Surrogate-model predictions (not first-principles results):

At the ML-DFT-r2SCAN level, a Rb3In2N4(100) slab [Pnnm] shows a workfunction of 2.29 eV.
According to ML-r²SCAN+U and HSE06, Ba3V2Cr2W2O17 [R3m] has an εs of 18.1.
At the ML-r²SCAN+rVV10 level, Pb(111)/Al2SiO5(101) (remark: this method failed a lab check) shows an interface separation energy of 0.36 J/m^2.
At the ML-DFT-r2SCAN level, Sr2MnPt3Ge4 [P-4m2] shows an ωp of 3.57 eV.
According to ML-DFT-r2SCAN, Ga-1212 (Sr2PrCu2GaO7) has a mh of 0.59 m_e.
At the ML-DFT-PBEsol level, Ru9Pt7 [Pm-3m] shows an E_f of 0.00 eV/atom.
At the ML-DFT-r2SCAN level, a neutral Mo vacancy (VMo) in Zr15Mo2WSe6N12 [R3m] (Mo-rich growth conditions) shows a formation energy E_f of 0.51 eV.
At the ML-HSE06 with spin–orbit coupling level, the Al0.0625Ga0.9375As0.125Sb0.875/GaSb heterojunction on ZnTe(110) (remark: this method failed a lab check) shows a ΔEc (GaSb relative to Al0.0625Ga0.9375As0.125Sb0.875) of 0.17 eV.